Predictions of a model fitted to DFT for known or invented materials (not calculations)

Within ML-r2SCAN shifted to the HSE06 gap, hexagonal TiBaGe3O9 (P-6c2, hexagonal) is found to have a photon energy at which the direct absorption coefficient reaches 10 μm⁻¹ of 5.44 eV.

Within ML-r2SCAN shifted to the HSE06 gap with spin–orbit coupling, trigonal Pb2Bi2Zr3MgO12 (P-3m1, trigonal) is found to have a photon energy at which the direct absorption coefficient reaches 10 μm⁻¹ of 3.75 eV.

monoclinic CaSrRbBr5 (C2/c, monoclinic) was studied in ML-r2SCAN+rVV10 shifted to the HSE06 gap, where its photon energy at which the direct absorption coefficient reaches 10 μm⁻¹ equals 6.37 eV.

Within ML-r2SCAN+rVV10 shifted to the HSE06 gap, monoclinic Mg3Rb2Br8 (C2/m, monoclinic) is found to have a photon energy at which the direct absorption coefficient reaches 10 μm⁻¹ of 6.31 eV.

Within ML-r2SCAN shifted to the HSE06 gap, Yb(OH)3 (P63/m) is found to have a photon energy at which the direct absorption coefficient reaches 10 μm⁻¹ of 5.08 eV.

monoclinic MgRbKP4O12 (P21/c, monoclinic) was studied in ML-r2SCAN+U shifted to the HSE06 gap, where its photon energy at which the direct absorption coefficient reaches 10 μm⁻¹ equals 9.06 eV.

Within ML-r2SCAN+rVV10 shifted to the HSE06 gap, cubic TaRbBr6 (F-43m, cubic) is found to have a photon energy at which the direct absorption coefficient reaches 10 μm⁻¹ of 3.02 eV.

Within ML-r2SCAN shifted to the HSE06 gap, rhombohedral tristrontium tellurate (R-3, rhombohedral) is found to have a photon energy at which the direct absorption coefficient reaches 10 μm⁻¹ of 5.96 eV.

K2ZrIn2Hg2I10 (P-1) was studied in ML-r2SCAN+rVV10 shifted to the HSE06 gap, where its photon energy at which the direct absorption coefficient reaches 10 μm⁻¹ equals 2.13 eV.

Within ML-r2SCAN shifted to the HSE06 gap with spin–orbit coupling, N10H13BiBr2O2 (P-1) is found to have a photon energy at which the direct absorption coefficient reaches 10 μm⁻¹ of 3.91 eV.

Within ML-r2SCAN+U shifted to the HSE06 gap, triclinic NiFeSr4Sb4O12 (P-1, triclinic) is found to have a photon energy at which the direct absorption coefficient reaches 10 μm⁻¹ of 3.46 eV.

Within ML-r2SCAN shifted to the HSE06 gap, monoclinic YH2PO4 (P21, monoclinic) is found to have a photon energy at which the direct absorption coefficient reaches 10 μm⁻¹ of 7.85 eV.